Machine-learning estimates, not calculations

{"compound": "zinc blende boron arsenide", "space_group": "F4̄3m, no. 216", "system": "Y–vacancy pair moving on the B sublattice, q = +3", "method": "surrogate r2SCAN meta-GGA", "migration barrier [eV]": 3.82}
{"compound": "monoclinic zirconia", "space_group": "P2₁/c, no. 14", "system": "Se–vacancy pair moving on the O sublattice, q = +2", "method": "ML-predicted r2SCAN meta-GGA", "migration barrier [eV]": 2.46}
{"compound": "polar orthorhombic hafnium oxide", "space_group": "Pca2₁, no. 29", "system": "Se–vacancy pair moving on the O sublattice, q = -2", "method": "surrogate HSE06 hybrid DFT", "migration barrier [eV]": 3.46}
{"compound": "orthorhombic disilicon dinitride oxide", "space_group": "Cmc2₁, no. 36", "system": "interstitial Cr (Crᵢ) diffusion, q = +3", "method": "estimated r2SCAN meta-GGA", "migration barrier [eV]": 0.75}
{"compound": "Sc2O3", "space_group": "Ia-3", "system": "Mo migration by the vacancy mechanism, bixbyite, on Sc's site, paired with a vacancy of Sc, charge 0", "method": "ML-estimated r2SCAN meta-GGA", "migration barrier [eV]": 3.29}
{"compound": "garnet YAG", "space_group": "Ia3̄d, no. 230", "system": "interstitial As (Asᵢ) diffusion, q = -1", "method": "ML-predicted HSE06 hybrid DFT", "migration barrier [eV]": 0.73}
{"compound": "wurtzite zinc oxide", "space_group": "P6₃mc, no. 186", "system": "interstitial S (Sᵢ) diffusion, q = -2", "method": "ML-estimated HSE06 hybrid DFT", "migration barrier [eV]": 1.09}
{"compound": "zinc blende ZnS", "space_group": "F4̄3m, no. 216", "system": "La–vacancy pair moving on the Zn sublattice, q = -1", "method": "ML-predicted HSE06 hybrid DFT", "migration barrier [eV]": 1.8}
{"compound": "SiC", "space_group": "P63mc", "system": "Cu migration by the interstitial mechanism, 4H, charge +2", "method": "estimated HSE06 hybrid DFT", "migration barrier [eV]": 1.69}
{"compound": "zinc blende gallium arsenide", "space_group": "F4̄3m, no. 216", "system": "Cl–vacancy pair moving on the As sublattice, q = -1", "method": "ML-predicted r2SCAN meta-GGA", "migration barrier [eV]": 2.76}
{"compound": "ZnSe", "space_group": "F-43m", "system": "As migration by the interstitial mechanism, zinc-blende, charge +3", "method": "ML-predicted r2SCAN meta-GGA", "migration barrier [eV]": 1.22}
{"compound": "C", "space_group": "Fd-3m", "system": "Bi migration by the vacancy mechanism, diamond-cubic, on C's site, paired with a vacancy of C, charge -2", "method": "ML-estimated HSE06 hybrid DFT", "migration barrier [eV]": 9.69}
{"compound": "zinc blende aluminum arsenide", "space_group": "F4̄3m, no. 216", "system": "interstitial Zn (Znᵢ) diffusion, q = 0", "method": "ML-HSE06 hybrid DFT", "migration barrier [eV]": 0.9}
{"compound": "rutile tin dioxide", "space_group": "P4₂/mnm, no. 136", "system": "interstitial S (Sᵢ) diffusion, q = -2", "method": "estimated HSE06 hybrid DFT", "migration barrier [eV]": 0.53}
{"compound": "ordered zinc blende GeSi", "space_group": "F4̄3m, no. 216", "system": "interstitial C (Cᵢ) diffusion, q = -1", "method": "surrogate HSE06 hybrid DFT", "migration barrier [eV]": 0.85}
{"compound": "bcc niobium", "space_group": "Im3̄m, no. 229", "system": "Ba–vacancy pair moving on the Nb sublattice", "method": "ML-predicted r2SCAN meta-GGA", "migration barrier [eV]": 1.53}